Surrogate-model predictions

| crystal | space group | case | functional | remark | result |
|---|---|---|---|---|---|
| GaSb | - | B on the Ga site neighboring Na on the Ga site | ML-HSE06 | - | E_b for B_Ga^0 + Na_Ga^- ⇌ (B_Ga-Na_Ga)^- (positive = bound) 0.28 eV |
| monoclinic InGaZnO4 | P2/m | Mg on the In site neighboring Sc on the In site, ordered alloy | surrogate HSE06 | shallow levels aren't counted | E(-/0) - E_VBM 0.55 eV |
| baddeleyite-type HfO2 | - | Mg on the Hf site neighboring the Na interstitial | ML-HSE06 | - | E_b for Mg_Hf^2- + Na_i^+ ⇌ (Mg_Hf-Na_i)^- (positive = bound) 1.23 eV |
| rutile SnO2 | - | migration of the Ge_Sn–v_Sn pair, q = -4 | ML-r2SCAN | - | migration barrier 2.58 eV |
| sapphire (Al2O3) | - | B on the Al site neighboring C on the Al site | ML-estimated HSE06 | - | E_b for neutral pair from neutral constituents (positive = bound) 1.01 eV |
| InP | - | Sc on the In site neighboring the Ni interstitial | ML-HSE06 | - | E_b for E_F at midgap (positive = bound) 0.16 eV |
| monoclinic ZrO2 | P21/c | Ba on the Zr site neighboring Sc on the Zr site | ML-predicted HSE06 | - | E_b for Ba_Zr^0 + Sc_Zr^- ⇌ (Ba_Zr-Sc_Zr)^- (positive = bound) 0.71 eV |
| monoclinic HfZrO4 | Pc | Sc on the Hf site neighboring the Li interstitial, ordered alloy | ML-predicted HSE06 | - | E_b for E_F at the CBM (positive = bound) 0.07 eV |
| alpha-quartz SiO2 | - | Ca on the Si site neighboring Ca on the Si site | ML-predicted HSE06 | shallow levels aren't counted | E(-/0) - E_VBM 3.17 eV |
| zinc-blende BN | - | Cd hopping between interstitial positions, q = +2 | ML-estimated r2SCAN | - | migration barrier 1.64 eV |
| GaN | - | native Ga interstitial neighboring the H interstitial | ML-HSE06 | shallow levels aren't counted | E(0/2+) - E_VBM 2.55 eV |
| 4H-SiC | - | Lu on the C site neighboring the O interstitial | surrogate HSE06 | - | E_b for Lu_C^0 + O_i^2- ⇌ (Lu_C-O_i)^2- (positive = bound) 1.57 eV |
| β-Ga2O3 | C2/m | La on the Ga site neighboring a native Ga interstitial | estimated HSE06 | - | E_b for La_Ga^0 + Ga_i^+ ⇌ (La_Ga-Ga_i)^+ (positive = bound) 0.27 eV |
| AlN | - | Ti on the Al site neighboring the Be interstitial | ML-predicted HSE06 | - | E_b for neutral pair from neutral constituents (positive = bound) 0.89 eV |
| 2H-WS2 | P63/mmc | C on S's site next to C on W's site | ML-estimated HSE06 | shallow levels aren't counted | E(-/0) - E_VBM 0.44 eV |
| Ge | - | Li interstitial neighboring the O interstitial | estimated HSE06 | - | E_b for neutral pair from neutral constituents (positive = bound) 0.38 eV |
| bixbyite In2O3 | - | Ca on the In site neighboring Ga on the In site | ML-predicted HSE06 | shallow levels aren't counted | E_CBM - E(-/0) 1.7 eV |
| sinoite (Si2N2O) | - | Cl on the N site neighboring In on the Si site | ML-predicted HSE06 | - | E_b for Cl_N^0 + In_Si^- ⇌ (Cl_N-In_Si)^- (positive = bound) 0.74 eV |
| rutile GeO2 | P42/mnm | missing Ge atom neighboring the Na interstitial | ML-predicted HSE06 | shallow levels aren't counted | E(2-/0) - E_VBM 1.28 eV |
| MgO | - | Te on the O site neighboring the Na interstitial | ML-HSE06 | - | E_b for E_F at the VBM (positive = bound) -0.96 eV |
| rutile TiO2 | - | In hopping between interstitial positions, q = +1 | ML-predicted HSE06 | - | migration barrier 1.12 eV |
| Si | - | substitutional Sc atom neighboring a substitutional Zn atom | ML-estimated HSE06 | shallow levels aren't counted | E(0/+) - E_VBM 0.12 eV |
| ZnO | P63mc | Pd migration by the interstitial mechanism, wurtzite, charge +2 | ML-HSE06 | - | migration barrier 1.04 eV |
| GaAs | - | Ca on the Ga site neighboring Sr on the Ga site | surrogate HSE06 | - | E_b for neutral pair from neutral constituents (positive = bound) 0.39 eV |
| zinc-blende SiGe | - | B on the Si site neighboring P on the Ge site, ordered alloy | ML-predicted HSE06 | - | E_b for B_Si^- + P_Ge^+ ⇌ (B_Si-P_Ge)^0 (positive = bound) 0.3 eV |
| GaP | - | La on the Ga site neighboring W on the Ga site | ML-HSE06 | - | E_b for La_Ga^0 + W_Ga^0 ⇌ (La_Ga-W_Ga)^0 (positive = bound) 0.18 eV |